Within ML-r²SCAN, Sc<sub>3</sub>Ge<sub>5</sub> (Fdd2, No. 43) is found to have a F<sub>vib</sub>(600 K) of -154 meV/atom. MgScInS<sub>4</sub> (P4<sub>1</sub>22, No. 91) was studied in ML-r2SCAN+rVV10, where its F<sub>vib</sub>(600 K) equals -115 meV/atom. Within ML-r²SCAN, La<sub>2</sub>NSF (C2/m, No. 12) is found to have a F<sub>vib</sub>(600 K) of -122 meV/atom. Sr<sub>3</sub>YP<sub>3</sub> (Ama2, No. 40) was studied in ML-r2SCAN+rVV10, where its F<sub>vib</sub>(600 K) equals -164 meV/atom. Within ML-r²SCAN, SrCuScS<sub>3</sub> (Cmcm, No. 63) is found to have a F<sub>vib</sub>(600 K) of -137 meV/atom. Within ML-r²SCAN, LaYGe3 (P63/mmc) is found to have a F<sub>vib</sub>(600 K) of -189 meV/atom. HfSi (Cmcm, No. 63) was studied in ML-r²SCAN, where its F<sub>vib</sub>(600 K) equals -108 meV/atom. Ca<sub>3</sub>BCNCl<sub>2</sub> (Pnma, No. 62) was studied in ML-r²SCAN, where its F<sub>vib</sub>(600 K) equals -75 meV/atom. Ti6SiSe5S5 (C2/m) was studied in ML-r²SCAN, where its F<sub>vib</sub>(600 K) equals -121 meV/atom. Re<sub>2</sub>O<sub>5</sub>(SeO<sub>4</sub>)<sub>2</sub> (Pba2, No. 32) was studied in ML-r2SCAN+rVV10, where its F<sub>vib</sub>(600 K) equals -38 meV/atom. Nb2Cr3Ag2SnPS9 (P3m1) was studied in ML-r²SCAN, where its F<sub>vib</sub>(600 K) equals -119 meV/atom. Within ML-r2SCAN+rVV10, VO(PO<sub>4</sub>) (P2<sub>1</sub>/c, No. 14) is found to have a F<sub>vib</sub>(600 K) of 6 meV/atom. ZrMn<sub>4</sub>Zn<sub>2</sub>B<sub>2</sub>O<sub>14</sub> (P-1, No. 2) was studied in ML-r2SCAN+U, where its F<sub>vib</sub>(600 K) equals -14 meV/atom. C<sub>12</sub>H<sub>8</sub>MnN<sub>10</sub> (C2/m, No. 12) was studied in ML-r2SCAN+rVV10, where its F<sub>vib</sub>(600 K) equals 96 meV/atom. Cs2Ba3Sr7Te8S3 (R3m) was studied in ML-r2SCAN+rVV10, where its F<sub>vib</sub>(600 K) equals -235 meV/atom. Within ML-r2SCAN+rVV10, Ba3Se2S (P-3m1) is found to have a F<sub>vib</sub>(600 K) of -219 meV/atom. Cs<sub>2</sub>Hf<sub>3</sub>OF<sub>12</sub> (Cmc2<sub>1</sub>, No. 36) was studied in ML-r²SCAN, where its F<sub>vib</sub>(600 K) equals -109 meV/atom. AgTlCrO<sub>4</sub> (Imma, No. 74) was studied in ML-r2SCAN+U, where its F<sub>vib</sub>(600 K) equals -107 meV/atom. GaZrSbO<sub>6</sub> (P4<sub>2</sub>nm, No. 102) was studied in ML-r2SCAN+U, where its F<sub>vib</sub>(600 K) equals -31 meV/atom. Within ML-r2SCAN+rVV10, Cs<sub>2</sub>BeVS<sub>4</sub> (Fddd, No. 70) is found to have a F<sub>vib</sub>(600 K) of -151 meV/atom. Within ML-r²SCAN, Cu<sub>2</sub>Cr<sub>3</sub>SnS<sub>8</sub> (R-3m, No. 166) is found to have a F<sub>vib</sub>(600 K) of -105 meV/atom. Cs2TiCl6 (Fm-3m) was studied in ML-r2SCAN+rVV10, where its F<sub>vib</sub>(600 K) equals -191 meV/atom. Within ML-r²SCAN, Zn<sub>5</sub>In<sub>2</sub>S<sub>8</sub> (P2, No. 3) is found to have a F<sub>vib</sub>(600 K) of -135 meV/atom. Within ML-r²SCAN, CrNi<sub>3</sub> (P6<sub>3</sub>/mmc, No. 194) is found to have a F<sub>vib</sub>(600 K) of -115 meV/atom.